Approximate values from a learned model (not calculations):

Crystal	Functional	Remark	Result
amorphous Al43La33As24 oxide	ML-hybrid DFT (HSE06)	a learned potential made the glass	predicted band gap (tail states included) 5.20 eV
LaGaₓSc₁₋ₓO₃ (x = 0.25)/SrSnO₃ heterojunction grown on PrScO₃(001)	an ML model of a dielectric-dependent hybrid with spin–orbit coupling	this method failed a lab check	valence band step from SrSnO₃ to LaGa₀.₂₅Sc₀.₇₅O₃ 0.66 eV